# Surrogate-model predictions

[ML-r2SCAN] tetragonal CaHK2Sb in P4/mmm, no. 123: ΔE(VB1–VB2) = 0.005 eV
[ML-r2SCAN] orthorhombic BiCaPd3 in Fddd, no. 70: 450 nm reflectance = 48.6 %
[ML-r2SCAN] SrSnTiO5 in C2/c, at 300 K: heat capacity at constant volume (Cv) = 2.33 MJ/(m³ K)
[ML-r2SCAN+rVV10] NiMnSe2 in P-4m2: min(E_non-FM) − EFM = -48 meV per magnetic atom
[ML-r2SCAN] monoclinic Cu5O18W3Zn4 in C2/c, no. 15: elastic tensor component C44 = 47.8 GPa
[ML-r2SCAN+rVV10] orthorhombic CrS3 in Cmcm, no. 63: largest local moment = 2.40 Bohr magnetons
[ML-r2SCAN] Sc3Ga2Al in P4/mmm: AU = 6.8
[ML-r2SCAN+rVV10 and r2SCAN] tetragonal AlCr4PdS8 in I-4m2, no. 119: polaronic hole mass = 1.93 m0
[ML-r2SCAN] tetragonal AsCaNi4P2 in P4/mmm, no. 123: 550 nm reflectance = 41.7 %
[ML-r2SCAN] cubic O12SSc6Zn4 in I-43m, no. 217, calculated at 300 K: upper cut-off frequency enclosing 50% of the integrated spectral thermal conductivity κ(ω) = 56.0 cm^-1
[ML-r2SCAN + SOC] CsYZnSe2O9 in I-42d: spin splitting of the valence band = 0.18 meV
[ML-r2SCAN] cubic Au4SbY in F-43m, no. 216: elastic tensor component C11 = 139 GPa